# Properties predicted by machine learning for known or invented materials

Task: estimate the ML-r2SCAN+rVV10 result for amorphous (SiO₂)₀.₈₉(GeO₂)₀.₁₁ (remark: a learned potential made the glass).
Answer: formation energy -2.83 eV per atom

Q: What does ML-r2SCAN meta-GGA give for cubic praseodymium orthoaluminate (remark: without LO-TO splitting)?
A: The highest optical phonon frequency at Γ is 689 cm⁻¹.